Estimates, from a fitted model

# ML-estimated band gap energy [eV]; ML-estimated thermal conductivity [W/(m K)]; ML-estimated bulk modulus [GPa]
Cd3K2O4 | 2.43, 3.36, 64
As0.04Si0.96 | 1.07, 35.7, 88
Tm1.98Sc0.02Si2O7 [C2/m, No. 12] | 7.11, 5.4, 160
NdBa4Cl7O2 | 5.56, 0.77, 38.9
AgPSe2O7 | 3.89, 1.25, 41.3
LuCsSe2 | 3.13, 1.71, 40.6
YbNaBa2Se4 | 2.10, 1.32, 43.2
CoAg2GeSe4 | 1.23, 0.52, 49.9
Bi3FeS3O3 | 0.96, 1.17, 55
BaAs0.95P0.05O3 | 4.28, 1.58, 55
Cd6Cl2S5 | 2.36, 1.50, 45.9
Yb1.9Sm0.1O3 | 4.89, 4.09, 147
KMgP2.55As0.45O9 | 6.56, 2.09, 59
Rb1.5K0.5ReCl6 | 2.10, 0.79, 15.6
KTmSe2 | 3.22, 2.90, 41.2
CdAl2S3.6Te0.4 | 3.50, 1.67, 44.7
Al0.3Ga0.7CuSe2 | 1.90, 2.75, 71
Ga2CO5 | 5.55, 4.23, 121
GdCuCl4 [P-42c, No. 112] | 3.84, 0.78, 35.3
SnSrK2S4 | 3.19, 1.27, 24.1
F | 6.13, 2.33, 4.01
C6NClO2F4 [Pna2_1, No. 33] | 3.03, 1.70, 9.2
Si0.94Ge0.06O2 | 8.08, 4.57, 44.0
YbNb2BiO8 [I41/amd] | 3.66, 2.30, 135
W2InRbO6 | 1.28, 3.92, 124
Cs0.73Rb0.27SnI3 | 1.35, 0.296, 13.5
DyCsSe2 | 2.99, 1.60, 39.2
Cu0.97Rb0.03AgS | 1.25, 0.380, 57
Hg2GaAgS4 | 1.38, 0.63, 57
Ga4C3 | 1.57, 10.3, 141
Ni0.4Cr1.6Se3 | 0.54, 2.14, 67
NdPS | 1.31, 2.46, 85